Within ML-r²SCAN+rVV10, W$_{2}$Sr$_{3}$Ba$_{3}$O$_{12}$(101) surface [Ibam] is found to have a surface energy of 1.0 J/m². Within ML-r2SCAN, cuspidine-type Al$_{2}$Gd$_{4}$O$_{9}$(010) surface is found to have an ionization energy of 5.0 eV.